# Approximate values from a learned model (not simulated directly)

We ran ML-HSE06 on lithiowodginite (LiTa$_3$O$_8$) and found that its ion-clamped dielectric constant is 4.37.
We ran ML-HSE06 on post-perovskite CaPtO$_3$ and found that its ion-clamped dielectric constant is 5.66.
When Ba$_2$Ni(PO$_4$)$_2$ [No. 12] is calculated with ML-HSE06, the ion-clamped dielectric constant is 2.76.
When Ag$_2$MgSiSe$_4$ [No. 121] is calculated with ML-r2SCAN, the r2SCAN high-frequency relative permittivity is 6.27.
We ran ML-r2SCAN on NaH$_2$PO$_3$Se [No. 8] and found that its ion-clamped dielectric constant is 2.88.
We ran ML-r²SCAN+U on Ac6Zn3Cu2Ni5O23 [C2/c] and found that its ion-clamped dielectric constant is 8.5.
We ran ML-r2SCAN on PdSn$_7$O$_{16}$ [No. 143] and found that its ion-clamped dielectric constant is 5.03.
We ran ML-HSE06 on Ho10Cr5Cd3Hg2Se20 [Cmcm] and found that its ion-clamped dielectric constant is 8.2.
When Zn$_2$GaF$_7$ [No. 2] is calculated with ML-r2SCAN, the r2SCAN high-frequency relative permittivity is 2.31.
When Hf$_2$CrGe$_4$Mo$_2$O$_{21}$ [No. 2] is calculated with ML-r2SCAN, the r2SCAN high-frequency relative permittivity is 4.26.
We ran ML-PBEsol+U on Al$_2$WO$_5$ [No. 14] and found that its ion-clamped dielectric constant is 5.30.
We ran ML-HSE06 on MgTa$_6$O$_{16}$ [No. 38] and found that its ion-clamped dielectric constant is 4.63.
We ran ML-HSE06 on GeSb$_2$Te$_4$ [No. 166] and found that its ion-clamped dielectric constant is 31.5.
We ran ML-HSE06 on CrTiTaO$_6$ [No. 163] and found that its ion-clamped dielectric constant is 5.39.
We ran ML-HSEsol on LiCdAlAs$_2$ [No. 115] and found that its ion-clamped dielectric constant is 9.4.
We ran ML-r2SCAN on Rb$_5$ReBr$_7$Cl$_2$ [No. 25] and found that its ion-clamped dielectric constant is 2.82.
When MgBe$_7$F$_{16}$ [No. 29] is calculated with ML-r²SCAN+U and HSE06, the ion-clamped dielectric constant is 1.86.
When Cs$_6$MgSe$_4$ [No. 186] is calculated with ML-r2SCAN, the r2SCAN high-frequency relative permittivity is 3.68.
When CoSi$_2$GeN$_4$ [No. 33] is calculated with ML-HSE06, the ion-clamped dielectric constant is 5.33.
When Co3MnSe4 [P-43m] is calculated with ML-HSE06, the ion-clamped dielectric constant is 7.09.
We ran ML-HSE06 on Na$_3$Cd$_3$Ge$_2$P$_3$O$_{14}$ [No. 7] and found that its ion-clamped dielectric constant is 2.93.
When Cd3HgSe4 [P3221] is calculated with ML-r²SCAN and r²SCAN+rVV10, the ion-clamped dielectric constant is 7.65.
When SrSn(SmO3)2 [R-3] is calculated with ML-r²SCANh, the ion-clamped dielectric constant is 3.68.
We ran ML-HSE06, on the structure from r²SCAN on CaNb$_2$O$_6$ [No. 147] and found that its ε$_∞$ (HSE06) is 4.01.
We ran ML-r²SCAN+rVV10 and HSE06 on NiHf(BO$_3$)$_2$ [No. 82] and found that its ion-clamped dielectric constant is 3.76.
We ran ML-r2SCAN on Bi$_6$O$_5$F$_8$ [No. 1] and found that its ion-clamped dielectric constant is 4.10.
When Sr$_3$ZrO$_5$ [No. 127] is calculated with ML-r2SCAN, the r2SCAN high-frequency relative permittivity is 3.76.
When Ca$_2$CrNbO$_6$ [No. 87] is calculated with ML-r²SCAN+U, the ion-clamped dielectric constant is 4.98.
We ran ML-HSE06, on the structure from r²SCAN on Cs6Ta3Nb3O12(BO3)4 [P-62m] and found that its ε$_∞$ (HSE06) is 3.76.
We ran ML-r2SCAN on Pb$_2$GaSbSe$_5$ [No. 62] and found that its r2SCAN high-frequency relative permittivity is 10.5.
We ran ML-HSE06 on Cs$_4$PbNi$_3$F$_{12}$ [No. 166] and found that its ion-clamped dielectric constant is 2.49.
We ran ML-HSE06 on Ba2LuOsO6 [Fm-3m] and found that its ion-clamped dielectric constant is 4.89.